Surrogate-model predictions for known or invented materials (not calculations):

| formula | method | remark | static k value |
|---|---|---|---|
| zirconium lanthanum silicon oxide glass (La/(Zr+La+Si) = 0.24, Si/(Zr+La+Si) = 0.08) | ML-r2SCAN | a learned potential made the glass | 22.5 |
| Ge-Se-S-Sb glass (20 at.% Se, 16 at.% S and 10 at.% Sb, balance Ge) | ML-r2SCAN | a learned potential made the glass | 22.2 |
| amorphous Sn73Ga14Fe13 oxide | ML-r2SCAN | a learned potential made the glass | 14.3 |
| tellurium tantalum titanium oxide glass (Ta/(Te+Ta+Ti) = 0.32, Ti/(Te+Ta+Ti) = 0.03) | ML-r2SCAN | a learned potential made the glass | 22.6 |
| Ta-Se-Sn-Nb glass (10 at.% Se, 9 at.% Sn and 9 at.% Nb, balance Ta) | ML-r2SCAN | a learned potential made the glass | 19.0 |
| niobium hafnium silicon oxide glass (Nb0.86Hf0.1Si0.04O2.43) | ML-r2SCAN | a learned potential made the glass | 21.5 |
| hafnium aluminum zirconium oxide glass (Al/(Hf+Al+Zr) = 0.34, Zr/(Hf+Al+Zr) = 0.24) | ML-r2SCAN | a learned potential made the glass | 17.0 |
| SiAlBON glass (22.4 at.% Si, 10.5 at.% Al, 4.5 at.% B, 53.2 at.% O and 9.4 at.% N) | ML-r2SCAN | a learned potential made the glass | 5.27 |
| amorphous Bi70Mg24Ba6 oxide | ML-r2SCAN | a learned potential made the glass | 20.3 |
| hafnium magnesium lanthanum oxide glass (Mg/(Hf+Mg+La) = 0.34, La/(Hf+Mg+La) = 0.06) | ML-r2SCAN | a learned potential made the glass | 17.4 |
| tantalum lanthanum silicon oxide glass (La/(Ta+La+Si) = 0.31, Si/(Ta+La+Si) = 0.17) | ML-r2SCAN | a learned potential made the glass | 17.0 |
| amorphous Y68Mg32 oxide | ML-r2SCAN | a learned potential made the glass | 16.6 |
| amorphous Si55Al32Nb13 oxide | ML-r2SCAN | a learned potential made the glass | 5.80 |
| amorphous Si61B39 oxynitride with 25% N | ML-r2SCAN | a learned potential made the glass | 4.37 |
| BaHfON glass (25.2 at.% Ba, 20.6 at.% Hf, 29.8 at.% O and 24.4 at.% N) | ML-r2SCAN | a learned potential made the glass | 17.0 |
| S-Te-As glass (35 at.% Te and 8 at.% As, balance S) | ML-r2SCAN | a learned potential made the glass | 16.4 |
| tin phosphorus oxide glass (Sn0.89P0.11O2.055) | ML-r2SCAN | a learned potential made the glass | 13.6 |
| titanium boron tantalum oxide glass (B/(Ti+B+Ta) = 0.22, Ta/(Ti+B+Ta) = 0.21) | ML-r2SCAN | a learned potential made the glass | 19.7 |
| amorphous Ni51Zr35P14 oxide | ML-r2SCAN | a learned potential made the glass | 14.5 |
| yttrium silicon aluminum oxide glass (Si/(Y+Si+Al) = 0.43, Al/(Y+Si+Al) = 0.13) | ML-r2SCAN | a learned potential made the glass | 10.5 |
| ZrSiON glass (20.9 at.% Zr, 16.4 at.% Si, 38.9 at.% O and 23.8 at.% N) | ML-r2SCAN | a learned potential made the glass | 17.0 |
| amorphous W52Ca48 oxynitride with 37% N | ML-r2SCAN | a learned potential made the glass | 13.2 |
| zirconium barium oxide glass (Zr0.9Ba0.1O1.9) | ML-r2SCAN | a learned potential made the glass | 22.3 |
| amorphous Zn57La22Ga21 oxide | ML-r2SCAN | a learned potential made the glass | 15.7 |
| tin zinc indium magnesium oxide glass (Zn/(Sn+Zn+In+Mg) = 0.24, In/(Sn+Zn+In+Mg) = 0.24, Mg/(Sn+Zn+In+Mg) = 0.14) | ML-r2SCAN | a learned potential made the glass | 14.6 |
| aluminum silicon hafnium oxide glass (Si/(Al+Si+Hf) = 0.21, Hf/(Al+Si+Hf) = 0.07) | ML-r2SCAN | a learned potential made the glass | 8.1 |
| SiCaSrON glass (27.4 at.% Si, 7 at.% Ca, 2.6 at.% Sr, 59.8 at.% O and 3.1 at.% N) | ML-r2SCAN | a learned potential made the glass | 6.55 |
| ITZO glass (In:Zn:Sn = 61:32:7) | ML-r2SCAN | a learned potential made the glass | 15.3 |
| Ta-H glass (36 at.% H, balance Ta, mass density 1.936 g cm⁻³) | ML-r2SCAN | a learned potential made the glass | 16.7 |
| aluminum titanium strontium oxide glass (Al0.76Ti0.17Sr0.07O1.55) | ML-r2SCAN | a learned potential made the glass | 11.1 |
| Si-Hf-Ge glass (30 at.% Hf and 24 at.% Ge, balance Si) | ML-r2SCAN | a learned potential made the glass | 18.0 |
| amorphous Te55Si29W16 oxide | ML-r2SCAN | a learned potential made the glass | 14.4 |